Estimated by a model fitted to DFT

## cubic Y2O3 (Ia-3), complex of substitutional lithium on the yttrium sublattice and a vacancy on the oxygen site
ML-predicted HSE06 results
remark: shallow levels aren't counted
0/-1 transition level relative to the CBM (downward): 1.64 eV

## zinc-blende InP, nearest-neighbour pair of a single K interstitial and a single K atom replacing In
surrogate HSE06 results
remark: shallow levels aren't counted
charge transition level (0/-1) below the conduction band minimum: 1.08 eV

## o-HfO2 (Pca21), complex of As on the Hf site and a Sn_Hf substitution
surrogate HSE06 results
remark: shallow levels aren't counted
charge transition level (-1/-3) below the conduction band minimum: 1.4 eV

## wurtzite GaN, Ta occupying one Ga site immediately neighbouring Sn substituting for Ga
ML-HSE06 results
remark: shallow levels aren't counted
energy of the +2/+1 transition below the conduction band bottom: 0.74 eV

## 4H-SiC, one Ni atom in an interstitial position in the first coordination shell of Mg on the C sublattice
surrogate HSE06 results
remark: shallow levels aren't counted
E_C − ε(0/-1): 1.38 eV

## monoclinic ZrO2, nearest-neighbour pair of the Li_i defect and Mn on the Zr sublattice
ML-HSE06 results
remark: shallow levels aren't counted
transition level below conduction band (-1/-2): 0.27 eV

## 2H-WS2 (P63/mmc), first-neighbour pair formed by the Nb-on-W substitution and Si on the W sublattice
surrogate HSE06 results
remark: shallow levels aren't counted
energy of the -2/-3 transition below the conduction band bottom: 0.23 eV

## wurtzite AlN, chlorine atom occupying a nitrogen site next to a gallium atom occupying an aluminum site
estimated HSE06 results
remark: shallow levels aren't counted
transition level below conduction band (+2/0): 1.09 eV